# ML estimates for possibly hypothetical materials (not calculations)

crystal	symmetry	system	method	remark	result
Mg1 Nb8 O32 Y7	P1	O vacancy diffusion, ion charge: -2, path: the easiest	ML-r²SCAN on a learned potential's paths	-	migration energy 0.8 eV
non-crystalline IGZO (Zn:Ga:In = 47:29:24)	-	-	ML-DFT-r2SCAN	a learned potential made the glass	zero-frequency dielectric constant 13
film of Fd-3m La2Hf2O7(110) on Pnma PdGe(111)	-	-	ML-r²SCAN+rVV10	this method failed a lab check	work of separation per unit area 0.9 J/m2
bilayer ZrTe3	-	-	ML-r²SCAN+rVV10	this method failed a lab check	separation energy per unit area 0.38 J/m2
HoHf2Y4	I4/mmm	-	ML-DFT-r2SCAN	-	ω_p 2.3 eV
O12 U1 Y6	R-3	-	ML-DFT-r2SCAN	-	isotropic average of the lattice thermal conductivity tensor at room temperature without isotopic disorder (phonon Boltzmann equation, r2SCAN meta-GGA) 5 W/(m K)
B1 F4 Tl1	Pnma	-	ML-DD-RSH-CAM with spin-orbit coupling	-	estimated band-gap energy 9.3 eV
AlSb0.5As0.5/Ga0.625Al0.375Sb heterostructure (substrate: InP(110))	-	-	ML-HSE06 + SOC	this method failed a lab check	conduction-band offset (second layer minus the first layer) -0.1 eV
Ba2Ni2Au	Immm	-	ML-DFT-r2SCAN	-	modulus of rigidity (G) 15 GPa
C6H18Cl2MnN18O4	P3	-	ML-r²SCAN+rVV10	-	estimated band-gap energy 2.7 eV
O5 Ti8	C2/c	-	ML-DFT-r2SCAN	-	intrinsic resistivity at 300 K 109 micro-ohm cm
Ru dissolved in Al at 800 K	-	-	ML-DFT-r2SCAN	-	ΔG_seg at grain boundaries -0.5 eV